Calculated results with some random noise added

We ran approximate HSE06 on a complex of substitutional C on the P sublattice and Cd substituting for In in zinc-blende InP (remark: C_P–Cd_In can rearrange into a lower defect) and found that its depth of the -1/-2 level below the CBM is 0.7 eV. When Be on Al's site next to Ti on Al's site in wurtzite AlN is calculated with approximate HSE06, the E_C − ε(0/-1) is 1.76 eV. We ran approximate HSE06 on Cl in place of one Se atom in bulk 2H-WSe2 (remark: at or just beyond a band edge in HSE06) and found that its ε(0/-1) measured down from the conduction band edge is 0.05 eV. When Mg in place of one Al atom in rhombohedral LaAlO3 is calculated with approximate HSE06, the CBM-referenced depth of ε(+2/+1) is 4.72 eV.